Surrogate-model predictions (not calculations).

Within ML-r2SCAN, a-SiO$_2$/a-HfO$_2$ (Ac oxide layer) (remark: a learned potential made the glass; this method failed a lab check; the HfO2 is largely crystalline) is found to have a V$_{th}$ shift of -0.599 V.
Within ML-r2SCAN, a-SiO$_2$/(Na,Te)O$_x$/a-HfO$_2$ (Na:Te = 75:25 in the interlayer) (remark: a learned potential made the glass; this method failed a lab check; the HfO2 is largely crystalline) is found to have a V$_{th}$ shift of -1.372 V.
Within ML-r2SCAN, a-SiO$_2$/(P,Y)O$_x$/a-HfO$_2$ (P:Y = 75:25 in the interlayer) (remark: a learned potential made the glass; this method failed a lab check; the HfO2 is largely crystalline) is found to have a V$_{th}$ shift of -0.414 V.
Within ML-r2SCAN, a-SiO$_2$/(Dy,U)O$_x$/a-HfO$_2$ (Dy:U = 75:25 in the interlayer) (remark: a learned potential made the glass; this method failed a lab check; the HfO2 is largely crystalline) is found to have a V$_{th}$ shift of -0.263 V.
Within ML-r2SCAN, a-SiO$_2$/(Ge,Nd)O$_x$/a-HfO$_2$ (Ge:Nd = 75:25 in the interlayer) (remark: a learned potential made the glass; this method failed a lab check; the HfO2 is largely crystalline) is found to have a V$_{th}$ shift of -0.201 V.
amorphous SiO2/HfO2 with an oxide layer of 75% Ga and 25% Hg was studied in ML-r2SCAN (remark: a learned potential made the glass; this method failed a lab check; the HfO2 is largely crystalline), where its V$_{th}$ shift equals -0.292 V.
a-SiO$_2$/(Bi,La)O$_x$/a-HfO$_2$ (Bi:La = 75:25 in the interlayer) was studied in ML-r2SCAN (remark: a learned potential made the glass; this method failed a lab check; the HfO2 is largely crystalline), where its V$_{th}$ shift equals -0.712 V.
Within ML-r2SCAN, a-SiO$_2$/(Ba,Yb)O$_x$/a-HfO$_2$ (Ba:Yb = 50:50 in the interlayer) (remark: a learned potential made the glass; this method failed a lab check; the HfO2 is largely crystalline) is found to have a V$_{th}$ shift of -0.917 V.